These calculated values have been blurred a little, so none is exact

With approximate HSE06, we obtain for Al_int, q = +3 in ZnO (P63mc) (wurtzite) (remark: In r2SCAN a form with the displaced host atom further from the guest, or the host further rearranged, lies up to 0.3 eV below the lowest compact form) a hopping barrier for long-range diffusion (within the (0 0 1) plane) of 1.58 eV.
With approximate r2SCAN, we obtain for the +3 state of Ga_int in LaAlO3 (R-3c) (rhombohedral) an activation energy for migration (along [1 2 -1]) of 0.67 eV.
Calculations on interstitial Si atoms in charge state +4 in hexagonal La2O3 with approximate r2SCAN (remark: The lowest form's or the saddle's largest moves, in the smaller cell and then in HSE06, add up to over 0.8 Å, so HSE06's value is less sure) yield a migration barrier (within the (0 0 1) plane) of 2.41 eV.
With approximate r2SCAN, we obtain for B atom at an interstitial site carrying total charge +1 in Ge (diamond-cubic) a migration enthalpy (in all three dimensions) of 0.31 eV.
With approximate r2SCAN, we obtain for the -2 state of Zr substituting Y and migrating via a Y vacancy in bixbyite Y2O3 a migration barrier (in all three dimensions) of 3.2 eV.
With approximate HSE06, we obtain for Ga migration by the interstitial mechanism in ZnSe (F-43m) (zinc-blende, charge +3) a diffusion barrier (in all three dimensions) of 1.8 eV.
Calculations on vacancy-mediated Cl_Se (V_Se partner) in the +1 charge state in bulk 2H-WSe2 with approximate HSE06 yield a rate-limiting migration barrier (within the (0 0 1) plane) of 3.09 eV.
Calculations on W in interstitial configuration in charge state +2 in wurtzite BeO (unpaired electrons: 2) with approximate r2SCAN yield a migration barrier (within the (0 0 1) plane) of 1.29 eV.
With approximate r2SCAN, we obtain for mobile interstitial P in the -1 charge state in quartz-type GeO2 (remark: In r2SCAN a form with the displaced host atom further from the guest, or the host further rearranged, lies up to 0.3 eV below the lowest compact form) a migration energy (in all three dimensions) of 1.92 eV.
Calculations on Co migration by the interstitial mechanism in TiO2 (I41/amd) (anatase, charge +3, unpaired electrons: 2) with approximate HSE06 yield a migration enthalpy (in all three dimensions) of 1.29 eV.
Calculations on diffusing As interstitials with charge +1 in cuprite Cu2O with approximate r2SCAN (remark: The lowest form's or the saddle's largest moves, in the smaller cell and then in HSE06, add up to over 0.8 Å, so HSE06's value is less sure) yield a migration enthalpy (in all three dimensions) of 0.98 eV.
With approximate r2SCAN, we obtain for Hf_int in charge state +2 in GaSb (zinc-blende, unpaired electrons: 2) (remark: If the spin changes on the way, to 0 unpaired electrons, the barrier in r2SCAN could be as low as 1.38 eV) a diffusion barrier (in all three dimensions) of 1.73 eV.
Calculations on migration of interstitial fluorine in Al2O3 (R-3c) (corundum, charge +1) with approximate r2SCAN (remark: At the highest saddle the closed shell isn't the lowest electronic state) yield a rate-limiting migration barrier (within the (0 0 1) plane) of 2 eV.
Calculations on the Hf interstitial with charge +4 in wurtzite GaN with approximate HSE06 (remark: In r2SCAN a form with the displaced host atom further from the guest, or the host further rearranged, lies up to 0.2 eV below the lowest compact form) yield a migration barrier (within the (0 0 1) plane) of 2.07 eV.
Calculations on Co migration by the interstitial mechanism in Sc2O3 (Ia-3) (bixbyite, charge +1, unpaired electrons: 2) with approximate r2SCAN yield an energy barrier for diffusion (excluding formation) (in all three dimensions) of 1.32 eV.
Calculations on interstitial Sn atoms, q = +2 in Si3N4 (P63/m) (β-phase) with approximate HSE06 yield a diffusion barrier (along [0 0 1]) of 0.18 eV.
Calculations on interstitial Sn atoms in the 0 charge state in BN (P63/mmc) (hexagonal, unpaired electrons: 2) with approximate HSE06 yield an energy barrier for diffusion (excluding formation) (within the (0 0 1) plane) of 0.22 eV.
Calculations on interstitial Ni atoms carrying total charge 0 in wurtzite AlN with approximate HSE06 yield a long-range migration barrier (within the (0 0 1) plane) of 1.01 eV.
With approximate r2SCAN, we obtain for Au_int in charge state +1 in BAs (F-43m) (zinc-blende) an energy barrier for diffusion (excluding formation) (in all three dimensions) of 0.59 eV.
Calculations on Al migration by the interstitial mechanism in CaF2 (Fm-3m) (fluorite-type, charge +1) with approximate r2SCAN yield a migration energy (in all three dimensions) of 1.09 eV.
Calculations on interstitial Co [+1] in litharge-type SnO (unpaired electrons: 2) with approximate HSE06 yield a rate-limiting migration barrier (within the (0 0 1) plane) of 0.01 eV.
Calculations on Cu interstitial carrying total charge +2 in HfSiO4 (zircon-type, unpaired electrons: 1) with approximate r2SCAN yield a migration energy (along [0 0 1]) of 0.61 eV.
With approximate r2SCAN, we obtain for interstitial W diffusion in HfO2 (Pca21) (polar orthorhombic, charge +6) a long-range migration barrier (along [0 0 1]) of 2.66 eV.
With approximate HSE06, we obtain for the interstitial He atom in charge state 0 in Y3Al5O12 (Ia-3d) (garnet) a migration barrier (along [1 -1 1]) of 1.03 eV.